Values estimated by a neural network for possibly hypothetical materials

## PbSnO3/NaSbO3 heterojunction grown on KTaO3(001)
an ML model of a dielectric-dependent hybrid + spin-orbit coupling results
remark: this method failed a lab check
valence band step from NaSbO3 to PbSnO3: 1.11 eV

## β-Al0.5In0.5GaO3/β-Al1.25Ga0.75O3 on β-Al0.75In0.25GaO3(001)
an ML model of a dielectric-dependent hybrid + spin-orbit coupling results
remark: this method failed a lab check
valence band step from β-Al1.25Ga0.75O3 to β-Al0.5In0.5GaO3: 0.45 eV

## β-Ga1.5In0.5O3/β-Ga1.25Al0.75O3 heterojunction grown on β-Ga2O3(010)
an ML model of a dielectric-dependent hybrid + spin-orbit coupling results
remark: this method failed a lab check
valence band step from β-Al0.75Ga1.25O3 to β-In0.5Ga1.5O3: 0.01 eV

## LaYO3/BaGe0.5Sn0.5O3 heterojunction grown on BaZr0.25Ti0.75O3(001)
an ML model of a dielectric-dependent hybrid + spin-orbit coupling results
remark: this method failed a lab check
valence band step from BaSn0.5Ge0.5O3 to LaYO3: 0.13 eV

## La0.5Y0.5Al0.5Sc0.5O3/CaSnO3 on SrTiO3(001)
an ML model of a dielectric-dependent hybrid + spin-orbit coupling results
remark: this method failed a lab check
valence band step from CaSnO3 to La0.5Y0.5Al0.5Sc0.5O3: 0.74 eV

## KTaO3/K0.5Na0.5Ta0.75Nb0.25O3 on SrZrO3(001)
an ML model of a dielectric-dependent hybrid + spin-orbit coupling results
remark: this method failed a lab check
valence band step from K0.5Na0.5Ta0.75Nb0.25O3 to KTaO3: -0.04 eV

## PbSn0.25Hf0.75O3/Pb0.5Sr0.5HfO3 heterojunction grown on LaLuO3(001)
an ML model of a dielectric-dependent hybrid + spin-orbit coupling results
remark: this method failed a lab check
valence band step from Sr0.5Pb0.5HfO3 to PbHf0.75Sn0.25O3: -0.08 eV